K2ZrI2Br4 (space group C2/m) was studied in ML-r²SCAN+rVV10, where its valence-band hole effective mass equals 1.5 m0.
a Bi7Ca14Ba2SbO4(21-31) slab (space group R3) was studied in ML-r2SCAN, where its ionization potential equals 3.0 eV.
a Zr4N5(1 0 -1) slab (space group C2/m) was studied in ML-r2SCAN, where its E_surf equals 1.3 J m⁻².
amorphous Sb28As15S48Te9 was studied in ML-r2SCAN (remark: a learned potential made the glass), where its ε(0) equals 20.
Within ML-r2SCAN, Pt2Ta8Hf3Ca3 (space group Cmcm) is found to have an elastic shear modulus of 36 GPa.
SnCdCs2S3O (space group I-42m) was studied in ML-r²SCAN+rVV10 (remark: without LO-TO splitting), where its ω_max(Γ) equals 542 1/cm.
Within ML-r2SCAN, antimony in nickel at 700 K is found to have a GB segregation free energy of -0.7 eV.
Within ML-r2SCAN, TiNi2S4 (space group Cm) is found to have an estimated band gap of 0.0 eV.
a MgTmRbTe3(0 0 1) slab (space group Cmcm) (from the bulk band edges) was studied in ML-r²SCAN+rVV10 (remark: 4f levels left out), where its ionization potential equals 4.9 eV.
Within ML-r²SCAN on a learned potential's paths, Ca interstitial migration in Ca3LaC2N4F5 (space group Cm) (ion charge: 2, path: the easiest) is found to have a migration energy ΔE_m of 0.9 eV.
Within ML-r2SCAN, Ag4P (space group I-42m) is found to have a plasma frequency of 3.1 eV.
crystalline Pd3Ir on amorphous ZrO2 with 2 O/nm² between them was studied in ML-r2SCAN (remark: a learned potential made the glass; this method failed a lab check), where its effective workfunction Φ_eff equals 5.3 eV.